Rough figures, taken from calculations and perturbed at random

m-hafnium(IV) oxide, Nb_Hf–Si_Hf center
functional: approximate HSE
remark: some electrons of Si_Hf(-2) may be the host's own
pairing energy for (Nb_Hf-Si_Hf) (q = -3) formed from Nb_Hf (q = -1) + Si_Hf (q = -2) (positive = bound): 0.04 eV